Machine-learning estimates, not calculations

With ML-r2SCAN+rVV10, we obtain for Ru(10-11) on HfSi2(010) a work per unit area to separate the interface into two free surfaces of 5.44 J/m^2.
With ML-r2SCAN+rVV10, we obtain for P4/mbm V3B2(201) on Pm-3m SrTl(100) a work per unit area to separate the interface into two free surfaces of 2.12 J/m^2.